Surrogate-model predictions

We ran surrogate r²SCAN+rVV10 on the Th(111) [Fm-3m]/Co2FeAl(100) [Fm-3m] interface and found that its separation work is 4.22 J/m². When the ThS2(011) [Pnma]/CuBSe2(110) [I-42d] interface is calculated with surrogate r²SCAN+rVV10, the separation work is 0.73 J/m². We ran surrogate r²SCAN+rVV10 on the Nb4AlC3(0001) [P63/mmc]/Mo(100) [Im-3m] interface and found that its separation work is 4.63 J/m². We ran surrogate r²SCAN+rVV10 on the W5Si3(110) [I4/mcm]/NbGe2(10-10) [P6222] interface and found that its separation work is 3.51 J/m². We ran surrogate r²SCAN+rVV10 on Tl(0001) on ZrN(001) (rock salt structure) (remark: this method has passed no lab check, and failed one on pairs that react) and found that its ideal work of separation (W_sep) is 1.17 J/m². We ran surrogate r²SCAN+rVV10 on the ScAl3(111) [Pm-3m]/AlAs(110) [F-43m] interface (remark: this method failed a lab check: work of separation) and found that its separation work is 1.39 J/m². When P6/mmm MgB2(0001) on Pnma BaI2(100) is calculated with surrogate r²SCAN+rVV10 (remark: this method failed a lab check: work of separation), the separation work is 0.52 J/m². We ran surrogate r²SCAN+rVV10 on the PbTiO3(100) [P4mm]/ZrGeO4(112) [I41/a] interface and found that its separation work is 1.12 J/m². We ran surrogate r²SCAN+rVV10 on the Au(100) [Fm-3m]/Ba2BiSbO6(10-14) [R-3] interface (remark: this method failed a lab check: work of separation) and found that its separation work is 0.85 J/m². We ran surrogate r²SCAN+rVV10 on the Si(110) [Fd-3m]/AlInP2(100) [P-4m2] [zincblende (110)] interface and found that its separation work is 2.54 J/m². When the ZrPtGe(001) [Pnma]/LaNi2(111) [Fd-3m] interface is calculated with surrogate r²SCAN+rVV10, the separation work is 2.74 J/m². When the PdCoO2(01-15) [R-3m]/Fe3Al(100) [Fm-3m] interface is calculated with surrogate r²SCAN+rVV10, the separation work is 4.26 J/m². When the HfTe2(0001) [P-3m1]/LaOF(101) [P4/nmm] interface is calculated with surrogate r²SCAN+rVV10 (remark: this method failed a lab check: work of separation), the separation work is 0.42 J/m². When the Ti2InN(0001) [P63/mmc]/HoHg(110) [Pm-3m] interface is calculated with surrogate r²SCAN+rVV10, the separation work is 3.15 J/m². When the CuMnAs(001) [P4/nmm]/BaMoO3(100) [Pm-3m] interface is calculated with surrogate r²SCAN+rVV10, the separation work is 1.9 J/m². When the Ti5Si3(10-10) [P63/mcm]/ZrO2(100) [P42/nmc] interface is calculated with surrogate r²SCAN+rVV10 (remark: this method failed a lab check: work of separation), the separation work is 2.87 J/m². When the CdS(111)A [F-43m]/LiRhO2(0001) [R-3m] interface is calculated with surrogate r²SCAN+rVV10, the separation work is 0.74 J/m². We ran surrogate r²SCAN+rVV10 on the Co2FeAl(100) [Fm-3m]/Pt(111) [Fm-3m] interface and found that its separation work is 4.86 J/m². We ran surrogate r²SCAN+rVV10 on the NbIr3(110) [Pm-3m]/CdO(100) [Fm-3m] interface (remark: this method failed a lab check: work of separation) and found that its separation work is 2.29 J/m². When the ThSe(100) [Fm-3m]/Rh(110) [Fm-3m] interface is calculated with surrogate r²SCAN+rVV10, the separation work is 3.63 J/m². We ran surrogate r²SCAN+rVV10 on the Li(100) [Im-3m]/HfO2(110) [Pca21] interface (remark: this method failed a lab check: work of separation) and found that its separation work is 1.59 J/m². When Fddd TiSi2(111) on P4/mcc TaTe4(100) is calculated with surrogate r²SCAN+rVV10, the separation work is 0.61 J/m². We ran surrogate r²SCAN+rVV10 on the Nb4AlC3(0001) [P63/mmc]/CaMoO4(101) [I41/a] interface (remark: this method failed a lab check: work of separation) and found that its separation work is 1.75 J/m². When the GdGaO3(100) [Pnma]/Ga2O3(01-12) [R-3c] interface is calculated with surrogate r²SCAN+rVV10, the separation work is 1.66 J/m². When the MnBi(10-10) [P63/mmc]/CoF2(101) [P42/mnm] interface is calculated with surrogate r²SCAN+rVV10 (remark: this method failed a lab check: work of separation), the separation work is 0.91 J/m². When Pt(001) bonded to VN(110) is calculated with surrogate r²SCAN+rVV10 (remark: this method has passed no lab check, and failed one on pairs that react), the ideal work of separation (W_sep) is 3.53 J/m². When the Nb2C(201) [Pnma]/NiAs(10-10) [P63/mmc] interface is calculated with surrogate r²SCAN+rVV10, the separation work is 2.91 J/m². We ran surrogate r²SCAN+rVV10 on Co(0001) bonded to B2O3(01−11) (remark: this method failed a lab check: a work of adhesion's change between two substrates) and found that its ideal work of separation (W_sep) is 0.57 J/m². We ran surrogate r²SCAN+rVV10 on P63/mmc TaS2(0001) on R-3 ZnGeO3(0001) (remark: this method failed a lab check: work of separation) and found that its separation work is 0.52 J/m². When Fd-3m LuRh2(111) on F-43m GaSb(111)A is calculated with surrogate r²SCAN+rVV10 (remark: this method failed a lab check: work of separation), the separation work is 2.58 J/m². We ran surrogate r²SCAN+rVV10 on Al3Sc(111) bonded to Sc-terminated ScB2(0001) (remark: this method has passed no lab check, and failed one on pairs that react) and found that its ideal work of separation (W_sep) is 2.74 J/m². When the BaF2(110) [Fm-3m]/Li3NbO4(110) [I-43m] interface is calculated with surrogate r²SCAN+rVV10, the separation work is 0.84 J/m².